# Output of a DFT surrogate for materials that may not exist (not first-principles results)

We ran ML-r2SCAN shifted to the HSE06 gap on La2GaN3 in C2/c and found that its birefringence at 589 nm is 0.14. We ran ML-r2SCAN meta-GGA on LaAlTeS in Cc and found that its maximum thickness-mode electromechanical coupling coefficient k_t² is 1.1 %. We ran ML-r2SCAN meta-GGA on La3Y3Ga6Ir4Ru2 in Immm and found that its elastic stiffness C11 is 162 GPa. We ran ML-r2SCAN meta-GGA on vanadium trialuminide (VAl3) in I4/mmm and found that its spectral reflectance R(λ) at 550 nm is 54 %. We ran ML-DD-r2SCANH with spin-orbit coupling on CsLiPdTe2 in Cmc21 and found that its DD-r²SCANH direct–fundamental gap difference E_g,dir − E_g is 0.57 eV. We ran ML-r2SCAN+rVV10 on La3SbN in P63/mmc and found that its B/G ratio is 2.0. We ran ML-r2SCAN meta-GGA on Hf2NbIr in Fm-3m and found that its unscreened free-electron (Drude) plasma energy is 5.3 eV. We ran ML-r2SCAN meta-GGA on RhPtCd4Si2 in P-6m2 and found that its imaginary dielectric function ε_2 (interband only) at 0.75 eV is 16.